Surrogate-model predictions

With ML-predicted HSE06, we obtain for an extra Fe atom between lattice sites and S at an interstitial site on neighbouring sites in bulk 2H-MoS2 a binding energy for Fe_i(0) + S_i(0) → Fe_i–S_i(0) of 1.29 eV.
Calculations on Zr in interstitial configuration carrying total charge +2 in GaN in P63mc (wurtzite) with estimated r2SCAN yield a kinetic barrier to long-range diffusion of 1.77 eV.
With ML-predicted HSE06, we obtain for a complex of Be substituting for In and substitutional Al on the In site at nearest-neighbour separation in bixbyite In2O3 a binding energy with pair and constituents neutral of 0.15 eV.
With ML-estimated HSE06, we obtain for interstitial C paired with a single F interstitial at nearest-neighbour distance in germanium a binding energy of the -1 complex of 0.97 eV.
Calculations on a complex of the Sc_Ce substitutional defect and the V_Ce defect at nearest-neighbour separation in ceria (CeO2) in Fm-3m with ML-predicted HSE06 (remark: shallow levels aren't counted) yield a E_C − ε(-3/-5) of 1.67 eV.
With ML-estimated HSE06, we obtain for the Li_Zn-Zr_Zn complex in zinc-blende ZnSe in F-43m (remark: shallow levels aren't counted) a transition level for +1/0 relative to the VBM of 2.19 eV.
With ML-predicted HSE06, we obtain for a complex of Ti substituting for Zn and an extra, interstitial O atom in InGaZnO4 in P2/m (an ordered alloy) a pair binding energy for a Fermi level at the valence band's top of -0.58 eV.
With ML-predicted HSE06, we obtain for Hf substituting for Ga paired with Si substituting for O at nearest-neighbour distance in beta-Ga2O3 in C2/m a defect-pair binding energy for Hf_Ga(+1) + Si_O(+2) → Hf_Ga–Si_O(+3) of -0.93 eV.
Calculations on a single Ti interstitial adjacent to Mn at a site normally held by Ti in anatase TiO2 with estimated HSE06 yield a neutral complex dissociation energy of 1.97 eV.
Calculations on Fe on the Y site paired with substitutional O on the Y sublattice in cubic Y2O3 in Ia-3 with ML-predicted HSE06 yield a pair binding energy (Fe_Y(+1) + O_Y(+1) → Fe_Y–O_Y(+2)) of 0.66 eV.
With ML-predicted r2SCAN, we obtain for interstitial Co in charge state 0 in ZrO2 in P21/c (monoclinic) an activation energy for migration of 2.05 eV.
Calculations on a nearest-neighbor pair of a S atom occupying an O site and Ni on the Hf site in polar orthorhombic HfO2 with estimated HSE06 yield a fixed-charge binding energy (q = -2) of 1.11 eV.
Calculations on the Y-on-B substitution next to P at a site normally held by N in hexagonal BN with ML-HSE06 (remark: shallow levels aren't counted) yield a E(+3/+2) − E_VBM of 0.34 eV.
Calculations on strontium on the aluminum site beside silicon at an aluminum site in α-Al2O3 with ML-predicted HSE06 yield a binding energy with the Fermi level at the conduction band's bottom of -0.21 eV.
Calculations on the 1NN complex of substitutional W on the Hf site with the V_Hf defect in HfZrO4 in Pc (an ordered alloy) with surrogate HSE06 yield a pair binding energy (W_Hf(-1) + v_Hf(-4) → W_Hf–v_Hf(-5)) of -0.36 eV.
Calculations on Ag in place of one Si atom next to C at a Si site in beta-Si3N4 with ML-HSE06 (remark: shallow levels aren't counted) yield a thermodynamic 0/-1 level above the valence band of 1.24 eV.
Calculations on a complex of substitutional As on the Zn sublattice and Re replacing a Zn atom in zinc-blende ZnS with surrogate HSE06 (remark: shallow levels aren't counted) yield a 0/-1 level, VBM-referenced of 2.85 eV.
Calculations on the nearest-neighbour configuration of Be substituting for Si and a single S atom replacing O in α-quartz SiO2 with surrogate HSE06 yield a binding energy when E_F lies at the valence band's top of 6.73 eV.
With ML-predicted HSE06, we obtain for the nearest-neighbour pair of Si on the Ca sublattice and the Be_Ca substitutional defect in fluorite CaF2 a binding energy (positive if they attract) (Fermi level at the conduction band's bottom) of 0.45 eV.
With ML-estimated HSE06, we obtain for an extra Na atom between lattice sites paired with substitutional As on the Si site at nearest-neighbour distance in silicon (remark: shallow levels aren't counted) a thermodynamic +2/0 level above the valence band of 0.87 eV.
With estimated HSE06, we obtain for the nearest-neighbour pair of As on the Si sublattice and Au at a site normally held by C in 4H-SiC in P63mc (remark: shallow levels aren't counted) a 0/-1 charge-state transition energy above the VBM of 2 eV.
Calculations on the Mn_Al-N_i pair in wurtzite AlN with estimated HSE06 (remark: shallow levels aren't counted) yield a transition level above valence band (+1/0) of 1.63 eV.
Calculations on the first-neighbour pair formed by one C atom in place of a host O atom and Hf on the Sn sublattice in rutile SnO2 in P42/mnm with estimated HSE06 yield a binding energy of the -1 complex of -0.43 eV.
Calculations on Re_int with charge 0 in MgO in Fm-3m (rock-salt) with ML-predicted HSE06 yield an energy barrier for diffusion (excluding formation) of 1.03 eV.
With ML-predicted HSE06, we obtain for interstitial manganese beside carbon in place of one oxygen atom in rhombohedral perovskite LaAlO3 (remark: shallow levels aren't counted) a thermodynamic charge transition level (+4/+3) from the valence band of 2.01 eV.
Calculations on the O_As-O_i complex in zinc-blende GaAs with estimated HSE06 yield a stabilization energy of the pair in O_As(+1) + O_i(0) → O_As–O_i(+1) of 0.86 eV.
With ML-estimated HSE06, we obtain for the nearest-neighbour pair of substitutional Ta on the W site and the Se-on-S substitution in bulk 2H-WS2 an equilibrium binding energy at the valence band's top of -0.06 eV.
Calculations on I at a site normally held by O paired with the Y-on-La substitution at nearest-neighbour distance in hexagonal La2O3 in P-3m1 with estimated HSE06 yield a binding energy for all-neutral constituents of 0.54 eV.
With estimated r2SCAN, we obtain for interstitial Au atoms, q = +1 in rhombohedral LiTaO3 a migration barrier of 1.21 eV.
With surrogate HSE06, we obtain for a barium atom occupying a titanium site beside boron in place of one titanium atom in antiferrodistortive SrTiO3 a binding energy of the neutral pair of 1.22 eV.
Calculations on the O_i defect and the Na_In substitutional defect on neighbouring sites in zinc-blende InP in F-43m with ML-HSE06 yield a defect-pair binding energy for Na_In(-1) + O_i(0) → Na_In–O_i(-1) of 0.51 eV.
With estimated HSE06, we obtain for an As atom occupying a C site paired with substitutional H on the C sublattice in C in Fd-3m a binding energy (attraction positive) for As_C(+1) + H_C(-3) → As_C–H_C(-2) of 5 eV.